These calculated values have been blurred a little, so none is exact.

For H diffusing interstitially in bulk 2H-WS2 (P63/mmc, no. 194, 1- charge state) (remark: r2SCAN's barrier changed by -0.10 eV from the smaller supercell to the larger, so it may not be converged in the cell's size), we find the approximate HSE06 hybrid DFT migration barrier (within the (0 0 1) plane) to be about 1.09 eV.
The migration barrier (within the (1 0 0) plane) for N diffusing interstitially in monoclinic ZrO2 (P21/c, no. 14, 3+ charge state), according to approximate HSE06 hybrid DFT, is 1.7 eV.
Note that the approximate r2SCAN meta-GGA migration barrier (in all three dimensions) for Ni diffusing interstitially in CdTe (cadmium telluride) (neutral charge state) (remark: The lowest form's or the saddle's largest moves, in the smaller cell and then in HSE06, add up to over 0.8 Å, so HSE06's value is less sure) is about 0.20 eV.
Estimated migration barrier (within the (0 0 1) plane) for Cr diffusing interstitially in ordered zinc-blende In0.5Ga0.5As (P-4m2, no. 115, 1+ charge state, unpaired electrons: 5) (approximate HSE06 hybrid DFT): about 0.45 eV.
For a system consisting of Sc migration by the vacancy mechanism in MgO (Fm-3m, rock-salt, on Mg's site, paired with a vacancy of Mg, charge -1), the approximate r2SCAN meta-GGA migration barrier (in all three dimensions) is about 3.08 eV.
At the approximate HSE06 hybrid DFT level, the migration barrier (in all three dimensions) for P migration by the vacancy mechanism in ZnTe (F-43m, zinc-blende, on Te's site, paired with a vacancy of Te, charge -1) is 2.50 eV.
The approximate HSE06 hybrid DFT migration barrier (in all three dimensions) for diffusion of the Sc_In-Va_In complex in InP (indium phosphide) (3- charge state) is about 1.28 eV.
